Please note that all values here are machine-learned estimates of the indicated method's results, not actual calculations or measurements. Some random noise has been added.

Question: For the Ta_Si substitutional defect adjacent to Pt substituting for Si in SiGe (F-43m), what is the neutral-state binding energy in ML-predicted HSE06? Answer: 1.5 eV.
ML-predicted HSE06 puts the binding energy for the Br_Si substitutional defect immediately neighbouring Bi substituting for Si in silicon (remark: all defects neutral) at about 1.3 eV.
If you need the pair binding energy for one Ru atom in an interstitial position paired with a single Ru atom replacing Ge at nearest-neighbour distance in germanium (remark: all defects neutral), ML-predicted HSE06 gives about 1.3 eV.
The pair binding energy (neutral charge states, negative if unbound) obtained with ML-predicted HSE06 for a pair of adjacent defects in Si comprising an extra Hf atom between lattice sites and Pd occupying one Si site is 2.16 eV.
With exchange and correlation described by ML-predicted HSE06, the binding energy (separated minus paired, all defects neutral) for silicon with one Mn atom in an interstitial position sitting right next to a single Sc atom replacing Si is 2.12 eV.
The ML-predicted HSE06 value of the association energy (energy released on pairing, with all species neutral) for the Cu_i defect adjacent to Pt substituting for Ge in germanium is 1.36 eV.
Method: ML-predicted HSE06; property: vacancy-dopant cluster binding energy (amount by which the neutral cluster lies below all its isolated neutral parts); structure: a vacancy decorated with one S and two Bi on adjacent substitutional sites in Si (Fd-3m); value: 6.4 eV.
For the S_i defect trapped by the vacancy-centred Ge4V cluster in Si, the trap binding energy (last interstitial only, all species neutral, positive if trapped) expected from ML-predicted HSE06 is 4.24 eV.
For the pairing energy (isolated neutral defects minus neutral pair, positive if bound) of the nearest-neighbour configuration of one Zr atom in place of a host Ge atom and As on the Si sublattice in SiGe (F-43m), ML-predicted HSE06 yields 0.90 eV.
Q: What is the ML-predicted HSE06 trapping energy (energy released when the neutral cluster binds one more neutral interstitial) for a vacant site bordered by two S in substitutional positions in silicon with the F_i defect attached? A: 3.0 eV.
Density functional theory with ML-predicted HSE06 puts the pairing energy (isolated neutral defects minus neutral pair, positive if bound) for a single Zn interstitial and Zr occupying one Ge site in adjacent positions in the Ge (Fd-3m) lattice at about 3.0 eV.
